* Li2Si6H4O8Se2·2H2O in P-1, No. 2: ML-r2SCAN+rVV10 electron effective mass 1.01 mₑ
* HgAlPS in R3m, No. 160: ML-r2SCAN+rVV10, quasi-harmonic to first order direction-averaged linear expansion coefficient αL(300 K) computed with the r2SCAN functional 4.6 ppm/°C
* MgZnTe2 in R3m, No. 160, (11-20) facet, from the bulk band edges: ML-r2SCAN+rVV10 E_vac − E_VBM 5.66 eV
* amorphous Ge59Te41: an ML model of a learned potential specific mass 5.26 g/cc
* Zn2Al2Se5 in C2, No. 5, Zn diffusion via vacancies, ion charge: 1, path: the easiest: ML-HSE06 on a learned potential's paths diffusion barrier 0.99 eV
* non-crystalline La0.54Sc0.46O1.265N0.156: ML-r2SCAN meta-GGA (remark: a learned potential made the glass) form. energy -3.14 eV per atom
* Cr(SH)S in Pnma: ML-r2SCAN and r2SCAN+rVV10 electronic dielectric constant 8.3
* SrCa2V2O8 in R-3, No. 148: ML-HSE06 hybrid DFT electronic dielectric constant 3.54